Machine-learning estimates, not calculations

| crystal | method | remark | work of separation W_sep [J/m^2] |
|---|---|---|---|
| TiAl3 (112)/BaF2 (111) | ML-r2SCAN+rVV10 | this method failed a lab check: work of separation | 0.7 |
| Mg3Nb6O11 (11-20)/Ca2Ta2O7 (110) | ML-r2SCAN+rVV10 | - | 1.8 |
| rhombohedral MoS2 (0001)/NaMgF3 (001) | ML-r2SCAN+rVV10 | - | 0.2 |
| Ir3Si (101)/RuO2 (101) | ML-r2SCAN+rVV10 | - | 2.7 |
| Ru (0001)/Co2MnGe (110) | ML-r2SCAN+rVV10 | - | 4.8 |
| Fm-3m NbN(100) on Fm-3m InTe(100) | ML-r2SCAN+rVV10 | - | 1.3 |
| FePt (001)/RuSe2 (100) | ML-r2SCAN+rVV10 | this method failed a lab check: work of separation | 2.4 |
| In (110)/ScNbO4 (010) | ML-r2SCAN+rVV10 | this method failed a lab check: work of separation | 0.4 |
| R-3m KLaS2(10-11) on I-42d ZnSiAs2(110) | ML-r2SCAN+rVV10 | - | 0.3 |
| VNi3 (001)/Ge (100) | ML-r2SCAN+rVV10 | this method failed a lab check: work of separation | 2.9 |
| Cu (100)/Zr3AlN (001) | ML-r2SCAN+rVV10 | - | 3.2 |
| SrHg (110)/cubic CdS (110) | ML-r2SCAN+rVV10 | this method failed a lab check: work of separation | 1.5 |
| Pnma Sr3SiO(010) on P4/nmm LiOH(001) | ML-r2SCAN+rVV10 | - | 0.7 |
| tetragonal BaTiO3 (100)/Sb2AsS2 (20-1) | ML-r2SCAN+rVV10 | - | 0.5 |
| hexagonal NbN (10-11)/LiRhO2 (10-14) | ML-r2SCAN+rVV10 | this method failed a lab check: work of separation | 3.8 |
| Hf (10-10)/MgV2O6 (10-1) | ML-r2SCAN+rVV10 | this method failed a lab check: work of separation | 4.2 |
| AgAlS2 (103)/Ge (110) | ML-r2SCAN+rVV10 | - | 1.3 |
| Co2B (110)/AuSn (10-11) | ML-r2SCAN+rVV10 | - | 3.8 |
| V(110) on TiSi2(001) (C54 structure) | ML-r2SCAN+rVV10 | this method has passed no lab check, and failed one on pairs that react | 4.9 |
| NbB2 (11-20)/Sn (100) | ML-r2SCAN+rVV10 | - | 2 |
| CoGe2 (201)/MgAu (110) | ML-r2SCAN+rVV10 | - | 1.8 |
| HgIn (11-20)/Dy (0001) | ML-r2SCAN+rVV10 | - | 2.3 |
| interface between NiAl (110) and ZrSiO4 (101) | ML-r2SCAN+rVV10 | this method failed a lab check: a work of adhesion's change between two substrates | 1.1 |
| Fd-3m Mg2GeO4(111) on Fm-3m Ba2MgWO6(111) | ML-r2SCAN+rVV10 | - | 3 |
| Fm-3m Al(110) on P6/mmm LaGa2(10-12) | ML-r2SCAN+rVV10 | - | 2 |
| Dy (0001)/AlInN2 (010) [wurtzite (10-10)] | ML-r2SCAN+rVV10 | this method failed a lab check: work of separation | 3.2 |
| Zn (10-10)/MgPd (100) | ML-r2SCAN+rVV10 | - | 2.8 |
| KHoS2 (10-11)/KLaO2 (10-14) | ML-r2SCAN+rVV10 | - | 0.5 |
| Pnma NdRhO3(100) on P-43m Cu3NbS4(110) | ML-r2SCAN+rVV10 | - | 1.4 |
| P4/mmm TiAl(110) on P63/mmc Zr2InN(0001) | ML-r2SCAN+rVV10 | - | 3.8 |
| Fm-3m Pt(111) on Pm-3m HoTl(100) | ML-r2SCAN+rVV10 | - | 4.9 |
| ZrSe3 (001)/GdGaO3 (110) | ML-r2SCAN+rVV10 | - | 0.6 |